# Predictions of a model fitted to DFT for possibly hypothetical materials

With ML-hybrid DFT (HSE06), we obtain for W₂CdLaO₈ (Pc) an electronic permittivity of 4.8.